Estimated by a model fitted to DFT

With estimated HSE06, we obtain for Ga on Ge's site next to In on Ge's site in rutile GeO2 a pair binding energy (Ga_Ge(-1) + In_Ge(-1) → Ga_Ge–In_Ge(-2)) of -0.43 eV.
Calculations on La in place of one Hf atom next to Sc replacing a Si atom in HfSiO4 (I41/amd) with ML-HSE06 yield a binding energy (positive if they attract) (La_Hf(-1) + Sc_Si(-1) → La_Hf–Sc_Si(-2)) of -0.36 eV.
Calculations on a complex of O in place of one N atom and Y on the Si site in orthorhombic Si2N2O with ML-HSE06 yield a reaction energy gain for O_N(+1) + Y_Si(-1) → O_N–Y_Si(0) of 2.2 eV.
Calculations on Cu on Sn's site next to interstitial Li in tetragonal rutile SnO2 with ML-HSE06 yield a defect-pair binding energy for Cu_Sn(0) + Li_i(+1) → Cu_Sn–Li_i(+1) of 0.6 eV.
With ML-HSE06, we obtain for N on C's site next to interstitial K in diamond (C) a charge-neutral pair binding energy of 3.38 eV.
With estimated HSE06, we obtain for the Al-on-Hf substitution next to In occupying one Hf site in polar orthorhombic HfO2 a binding energy (attraction positive) for Al_Hf(+1) + In_Hf(0) → Al_Hf–In_Hf(+1) of 1.25 eV.
With ML-predicted HSE06, we obtain for the 1NN complex of Cd at a site normally held by Hf with the Zr vacancy in HfZrO4 (Pc) (an ordered alloy) a neutral binding energy of 1.25 eV.
With ML-predicted HSE06, we obtain for the first-neighbour pair formed by the Be_i defect and a single Cl atom replacing Ge in germanium a neutral-state association energy of 1.76 eV.
With surrogate HSE06, we obtain for a complex of cadmium replacing a gallium atom and a Se_P substitution in zinc-blende GaP a binding energy with the Fermi level at the conduction band's bottom of 0.58 eV.
Calculations on a complex of the oxygen vacancy and a vacant oxygen site in monoclinic ZrO2 (P21/c) with surrogate HSE06 yield a complex binding energy with E_F at the conduction band's bottom of 0.21 eV.
With estimated HSE06, we obtain for F at an interstitial site and Ge on the Al sublattice side by side in sapphire (Al2O3) a binding energy (positive if they attract) (Ge_Al(-1) + F_i(-1) → Ge_Al–F_i(-2)) of 0.08 eV.
Calculations on the Ga_Zn substitutional defect and the N_i defect on neighbouring sites in zinc-blende ZnS with estimated HSE06 yield a binding energy (positive if they attract) (between neutral defects) of 2.75 eV.